Machine-learning estimates, not calculations

| Crystal | System | Theory | Association energy for n-type limit, EF = Ec (positive means attraction) [eV] |
|---|---|---|---|
| ferroelectric orthorhombic HfO2 | complex formed by Hf-site Li and an interstitial Na atom | surrogate hybrid DFT (HSE06) | 0.81 |